Machine-learning estimates for materials that may not exist (not first-principles results):

amorphous Ti52Se21Hf17La10 oxide by ML-r2SCAN with HSE06's shift (remark: a learned potential made the glass; this method failed a lab check) -> estimated Tauc gap energy E_T 4.07 eV
GaB15As8P8 [C2], (42-3) surface by ML-DFT (r2SCAN) -> surface energy γ 1.65 J/m2
(Ta0.8Nb0.2)2O5 glass by ML-r2SCAN with HSE06's shift (remark: a learned potential made the glass; this method failed a lab check) -> estimated Tauc gap energy E_T 4.44 eV
Ag2Ga2SeS3 [C2], point defect V(Ag), defect formation energy minimized over growth conditions by ML-r2SCAN with HSE06 band edges (remark: further charges may be stable) -> E_form (E_F at midgap) 0.10 eV